Approximate values from a learned model:

1. amorphous Si32.3Al4.8O45.3N17.6: ML-DFT-HSE06 (remark: a learned potential made the glass) estimated bandgap with tail states 4.9 eV
2. Cs2Rb12CuHgCl18 (Cm): ML-r2SCAN+rVV10 CBM effective mass 23 mₑ